Neural-network predictions for real and hypothetical materials (not simulated directly):

We ran ML-hybrid DFT (HSE06) on N incorporated on the S sublattice (N_S) in AgBS2 (space group Pna21) (remark: further charges may be stable) and found that its E(-/0) - E_VBM is 0.29 eV.

We ran ML-r2SCAN+rVV10 with HSE06 band edges on Sc incorporated on the Sn sublattice (Sc_Sn) in MgBeSn2As4 (space group I-4) (remark: further charges may be stable) and found that its E(-/0) - E_VBM is 0.02 eV.